Within ML-r2SCAN+rVV10, ordered Sn0.125Si0.875C (F-43m) is found to have a shear modulus of 184 GPa. Zn3InHg2Te4S2 (P-3m1) was studied in ML-PBEsol, where its shear modulus equals 15 GPa. Within ML-r2SCAN, Be6C2O3 (R-3c) is found to have a shear modulus of 129 GPa. Sr2Rh3IrGa4 (P-4m2) was studied in ML-r2SCAN, where its shear modulus equals 38 GPa. Np6Ge4Si4SbTe (Pmm2) was studied in ML-r2SCAN, where its shear modulus equals 49 GPa. RaSiHgW3O13 (C2/c) was studied in ML-r2SCAN, where its shear modulus equals 31 GPa. AlMo4N5 (Pm) was studied in ML-r2SCAN, where its shear modulus equals 198 GPa. Ca2Ni2P (C2/c) was studied in ML-r2SCAN+rVV10, where its shear modulus equals 38 GPa. Within ML-r2SCAN, Sc3Ge2F (Pmmn) is found to have a shear modulus of 49 GPa. Er4C2TeGa (P-6m2) was studied in ML-r2SCAN, where its shear modulus equals 56 GPa. IrSiP4Fe6O6F26 (P1) was studied in ML-r2SCAN+rVV10, where its shear modulus equals 16 GPa. kesterite Cu2BeSnS4 was studied in ML-r2SCAN+rVV10, where its shear modulus equals 38 GPa. NbCoRuSn (F-43m) was studied in ML-r2SCAN, where its shear modulus equals 81 GPa. Within ML-r2SCAN+rVV10, Rb2BaCdBi2 (Pmc21) is found to have a shear modulus of 12 GPa. C2H8NBr (P21/m) was studied in ML-r2SCAN+rVV10, where its shear modulus equals 6 GPa. Within ML-r2SCAN+rVV10, Cd4GaSb2AsN8 (P-1) is found to have a shear modulus of 40 GPa. Within ML-r2SCAN, CaScFe6 (P-6m2) is found to have a shear modulus of 47 GPa. Be5Zn3Se16 (R-3) was studied in ML-r2SCAN+rVV10, where its shear modulus equals 31 GPa. ordered AgInSe1.5Te0.5 (C2) was studied in ML-r2SCAN, where its shear modulus equals 13 GPa. Within ML-r2SCAN, GdAg24GaAl6F48 (P1) is found to have a shear modulus of 12 GPa. Within ML-r2SCAN, Hf10CoSb5 (I422) is found to have a shear modulus of 66 GPa. ZnSiO3 (zinc metasilicate) (Pbca) was studied in ML-r2SCAN+U, where its shear modulus equals 51 GPa. Within ML-r2SCAN, BiZn24Ga23O24N24 (Cm) is found to have a shear modulus of 69 GPa. Ga2Te2Se (Imm2) was studied in ML-r2SCAN+rVV10, where its shear modulus equals 20 GPa.